ML estimates (not first-principles results).

At the ML-r2SCAN meta-GGA level, amorphous hafnium tantalum zirconium oxide (Hf0.57Ta0.36Zr0.07O2.18) (remark: a learned potential made the glass) shows a total dielectric constant (electronic + ionic) of 19.3. At the ML-r2SCAN meta-GGA level, amorphous Si19.1Al18.3O56.3N6.3 (remark: a learned potential made the glass) shows a total dielectric constant (electronic + ionic) of 6.30. According to ML-r2SCAN meta-GGA, amorphous Sb-Se-Ge (43 at.% Se and 13 at.% Ge, balance Sb) (remark: a learned potential made the glass) has a total dielectric constant (electronic + ionic) of 27.8. According to ML-r2SCAN meta-GGA, amorphous hafnium tantalum oxide (Hf0.73Ta0.27O2.135) (remark: a learned potential made the glass) has a total dielectric constant (electronic + ionic) of 19.2. At the ML-r2SCAN meta-GGA level, amorphous H-Ga (46 at.% Ga, balance H, ρ = 2.050 g/cm³) (remark: a learned potential made the glass) shows a total dielectric constant (electronic + ionic) of 13.5. At the ML-r2SCAN meta-GGA level, amorphous S-Ge-Ag (30 at.% Ge and 22 at.% Ag, balance S) (remark: a learned potential made the glass) shows a total dielectric constant (electronic + ionic) of 16.2. At the ML-r2SCAN meta-GGA level, amorphous Sb-Te-Sc (35 at.% Te and 19 at.% Sc, balance Sb) (remark: a learned potential made the glass) shows a total dielectric constant (electronic + ionic) of 34.7. At the ML-r2SCAN meta-GGA level, amorphous Al27Si14Sb16As43 (remark: a learned potential made the glass) shows a total dielectric constant (electronic + ionic) of 15.9. According to ML-r2SCAN meta-GGA, amorphous Cr51B20Al16Mg13 oxynitride with 60% N (remark: a learned potential made the glass) has a total dielectric constant (electronic + ionic) of 14.1. According to ML-r2SCAN meta-GGA, amorphous silicon aluminum calcium sodium oxide (Si0.57Al0.16Ca0.14Na0.13O1.585) (remark: a learned potential made the glass) has a total dielectric constant (electronic + ionic) of 6.14. At the ML-r2SCAN meta-GGA level, amorphous Zr45Al38Ti17 oxide (remark: a learned potential made the glass) shows a total dielectric constant (electronic + ionic) of 18.3. According to ML-r2SCAN meta-GGA, amorphous Se-S-Si (38 at.% S and 8 at.% Si, balance Se) (remark: a learned potential made the glass) has a total dielectric constant (electronic + ionic) of 6.10.